Within ML-r2SCAN+U, Ba3Nb2MoO9 (space group #164) is found to have a vt of 3.8 km/s.
V3Nb2Ru3 (space group P-31m) was studied in ML-DFT (r2SCAN), where its vt equals 3.4 km/s.
La2Ru2Sn (space group #127) was studied in ML-DFT (r2SCAN), where its vt equals 1.7 km/s.
HfNb2In (space group I-4m2) was studied in ML-DFT (r2SCAN), where its vt equals 2.2 km/s.
MgGaSnO4 (space group #91) was studied in ML-r2SCAN+U, where its vt equals 3.2 km/s.
Within ML-DFT (r2SCAN), VNi4Zn4 (space group #139) is found to have a vt of 2.7 km/s.
SrTaZn4 (space group #191) was studied in ML-DFT (r2SCAN), where its vt equals 2.4 km/s.
Within ML-DFT (r2SCAN), Y3Sc2Ga12Ge3Rh7 (space group #5) is found to have a vt of 2.6 km/s.
La12Ir3Pt3Se4S2 (space group #5) was studied in ML-r2SCAN+rVV10, where its vt equals 1.9 km/s.
Within ML-r2SCAN+U, GdLaO3 (space group #62) is found to have a vt of 2.9 km/s.
Within ML-DFT (r2SCAN), La6IO12 (space group #41) is found to have a vt of 2.8 km/s.
Within ML-r2SCAN+U, CaLaCrTiO6 (space group #7) is found to have a vt of 4.4 km/s.
Within ML-DFT (r2SCAN), ScRhPtZr (space group #119) is found to have a vt of 2.1 km/s.
Al6FeGe (space group #187) was studied in ML-DFT (r2SCAN), where its vt equals 3.4 km/s.
PdMn (space group Pm-3m) was studied in ML-DFT (r2SCAN), where its vt equals 2.5 km/s.
Ag2Sr (space group Cmcm) was studied in ML-DFT (r2SCAN), where its vt equals 1.6 km/s.